Estimates, from a fitted model

Columns: ML-estimated lattice parameter [Å]; ML-estimated heat conductivity [W/(m K)]
Er10RuGa3 (P63/mmc) | 9.06, 0.91
LiNdSn (F-43m) | 6.55, 2.57
Ta$_{11}$Ru$_{4}$ (Fm$\bar{3}$m) | 5.094, 38.4
V0.94Lu0.06C0.87 (Fm-3m) | 5.793, 21.0
BaZnSbCl$_{0.05}$F$_{0.95}$ (P4/nmm) | 4.471, 1.38
La0.06Tb0.94Si2Ni2 (I4/mmm) | 3.978, 28.2
HoBi3(InO3)4 (R32) | 9.21, 1.28
Ba$_{3}$S$_{11}$Sc$_{2}$Zn$_{5}$ (F$\bar{4}$3m) | 8.53, 1.10
Sr$_{2}$TmVO$_{6}$ (Fm$\bar{3}$m) | 8.04, 2.74
AgSiS$_{2}$ (R$\bar{3}$m) | 5.849, 1.02
NdPt$_{3}$P (P4/nmm) | 5.385, 10.6
BC$_{4}$In$_{4}$Na (Fd$\bar{3}$m) | 8.60, 5.1
Dy$_{2}$PbPt$_{2}$ (P4/mbm) | 7.54, 21.9
Pd$_{3}$Ge (Pm$\bar{3}$m) | 3.998, 3.93
Nb$_{0.89}$P$_{0.11}$S$_{2}$ (R3m) | 6.216, 3.26
Ti$_{6}$Pt$_{7}$Ge$_{16}$ (Fm$\bar{3}$m) | 6.71, 3.56